Estimated by a model fitted to DFT

When tetragonal ZnSnAs<sub>2</sub>(110) with an AlB2-type YSi<sub>2</sub>(11-20) overlayer is calculated with surrogate r2SCAN+rVV10 (remark: this method failed a lab check: work of separation), the interface separation energy is 0.9 J m-2.